At the ML-r2SCAN+U+rVV10 level, YNiKF6 in P312 shows an effective mass of holes of 37 m_0.